Within ML-r²SCAN, Nb2GaC [No. 194] is found to have a Debye temperature of 517 K.
FeNi6Ga [P4/mmm] was studied in ML-r²SCAN, where its Debye temperature equals 497 K.
MgTa2S6 [No. 12] was studied in ML-r2SCAN+rVV10, where its Debye temperature equals 254 K.
Within ML-r²SCAN, Na9Al4 [No. 12] is found to have a Debye temperature of 276 K.
Within ML-r2SCAN+U, UZrO5 [No. 57] is found to have a Debye temperature of 415 K.
LaScTiSe2N2 [No. 139] was studied in ML-r²SCAN, where its Debye temperature equals 426 K.
Bi2CaMnO6 [No. 14] was studied in ML-r2SCAN+U, where its Debye temperature equals 374 K.
Ga14AgPt [No. 123] was studied in ML-r²SCAN, where its Debye temperature equals 157 K.